Values estimated by a neural network for known or invented materials (not simulated directly).

According to ML-r²SCAN, NaErO2 [R-3m] (at 300 K) has a median free path ℓ of the phonons that carry heat of 27.7 nm.